## C2/c SrAl4O7(100) on Pmn21 Cu2CdSiSe4(010), fit 2
ML-r2SCAN+rVV10 with HSE06 band edges results
valence band offset ΔE_v (positive if lower in the substrate): -1.65 eV

## P42/mnm MgF2(101) on P63/mmc Li3As(10-11), fit 4
ML-r2SCAN+rVV10 with HSE06 band edges results
valence band offset ΔE_v (positive if lower in the substrate): -6.47 eV

## P3121 BeF2(10-10) on P-3m1 CaMg2Bi2(10-11)
ML-r2SCAN+rVV10 with HSE06 band edges results
valence band offset ΔE_v (positive if lower in the substrate): -7.25 eV

## BeO(11-20) covered by NiWO4(120)
ML-r2SCAN+rVV10 with HSE06 band edges results
valence band offset ΔE_v (positive if lower in the substrate): 0.78 eV

## AlP(110) covered by tetragonal GeO2(110)
ML-r2SCAN+rVV10 with HSE06 band edges results
valence band offset ΔE_v (positive if lower in the substrate): -2.03 eV

## Fm-3m Rb2PbCl6(111) on I-42d ZnGeP2(101)
ML-r2SCAN+rVV10 with HSE06 band edges results
valence band offset ΔE_v (positive if lower in the substrate): -1.87 eV

## CuInSe2(101) covered by MgAl2C2(0001)
ML-r2SCAN+rVV10 with HSE06 band edges results
valence band offset ΔE_v (positive if lower in the substrate): 0.35 eV

## BP(110) covered by SrCl2(111)
ML-r2SCAN+rVV10 with HSE06 band edges results
valence band offset ΔE_v (positive if lower in the substrate): -2.79 eV

## SrMg2N2(0001) covered by ferroelectric orthorhombic ZrO2(100)
ML-r2SCAN+rVV10 with HSE06 band edges results
valence band offset ΔE_v (positive if lower in the substrate): -2.90 eV

## BaSnO3(110) covered by CdP2(010)
ML-r2SCAN+rVV10 with HSE06 band edges results
valence band offset ΔE_v (positive if lower in the substrate): 2.51 eV

## AlAs(100) covered by WS2(0001)
ML-r2SCAN+rVV10 with HSE06 band edges results
valence band offset ΔE_v (positive if lower in the substrate): -0.42 eV

## Cu2HgSiS4(010) covered by Bi2Te2Se(0001)
ML-r2SCAN+rVV10 with HSE06 band edges results
valence band offset ΔE_v (positive if lower in the substrate): 0.47 eV

## I41/a SrWO4(001) on Fd-3m Ge(111), fit 2
ML-r2SCAN+rVV10 with HSE06 band edges results
valence band offset ΔE_v (positive if lower in the substrate): -4.73 eV

## Si(100) covered by Si3Ge(110) [diamond structure (100)], lattice match 3
ML-r2SCAN+rVV10 with HSE06 band edges results
valence band offset ΔE_v (positive if lower in the substrate): 0.12 eV

## Ca3SnO(110) covered by AgScO2(01-12)
ML-r2SCAN+rVV10 with HSE06 band edges results
valence band offset ΔE_v (positive if lower in the substrate): -3.46 eV

## Pmn21 Cu2HgSiS4(010) on P63mc AlN(10-10)
ML-r2SCAN+rVV10 with HSE06 band edges results
valence band offset ΔE_v (positive if lower in the substrate): 1.43 eV

## CdCl2(0001) covered by Se(10-10)
ML-r2SCAN+rVV10 with HSE06 band edges results
valence band offset ΔE_v (positive if lower in the substrate): 3.48 eV

## Pb3O4(110) covered by CaMg2N2(0001)
ML-r2SCAN+rVV10 with HSE06 band edges results
valence band offset ΔE_v (positive if lower in the substrate): 1.16 eV

## P-4m2 AlInP2(100) [zincblende (110)] on P63mc BeO(11-20)
ML-r2SCAN+rVV10 with HSE06 band edges results
valence band offset ΔE_v (positive if lower in the substrate): 3.87 eV

## Fm-3m BaF2(110) on Cmcm SnSe(010)
ML-r2SCAN+rVV10 with HSE06 band edges results
valence band offset ΔE_v (positive if lower in the substrate): -4.79 eV

## ZnAl2O4(111) covered by BaS(100)
ML-r2SCAN+rVV10 with HSE06 band edges results
valence band offset ΔE_v (positive if lower in the substrate): 1.54 eV

## Pbam PbZrO3(001) on I4/mmm Ca2ZnN2(001)
ML-r2SCAN+rVV10 with HSE06 band edges results
valence band offset ΔE_v (positive if lower in the substrate): -1.40 eV

## BaTe3(001) covered by Lu2WO6(100)
ML-r2SCAN+rVV10 with HSE06 band edges results
valence band offset ΔE_v (positive if lower in the substrate): -2.40 eV

## YNiBi(110) covered by rhombohedral Ga2O3(10-11)
ML-r2SCAN+rVV10 with HSE06 band edges results
valence band offset ΔE_v (positive if lower in the substrate): -4.14 eV